Predictions of a model fitted to DFT for materials that may not exist:

tetragonal GaInCuAgTe$_{4}$ (space group I$\bar{4}$), interstitial hydrogen atom ($\mathrm{H_{i}}$), defect formation energy minimized over growth conditions; ML-r2SCAN+rVV10 with HSE06 band edges (remark: further charges may be stable); formation energy with Fermi level at valence band top (charge +1) 1.4 eV
monoclinic Bi$_{6}$HfO$_{16}$P$_{2}$ (space group C2), indium replacing bismuth (InBi), defect formation energy minimized over growth conditions; ML-r2SCAN with HSE06 band edges (remark: further charges may be stable); formation energy with Fermi level at valence band top (charge +1) 0.3 eV
HfO2 (space group P21/c), Si on Hf's site, in the growth that favours it most; ML-r2SCAN with HSE06 band edges (remark: further charges may be stable); formation energy with Fermi level at valence band top (charge +1) 2.1 eV
Al8Si2PdC9 (space group P2), interstitial C, in the growth that favours it most; ML-r2SCAN with HSE06 band edges (remark: further charges may be stable); formation energy with Fermi level at valence band top (charge +1) 3.0 eV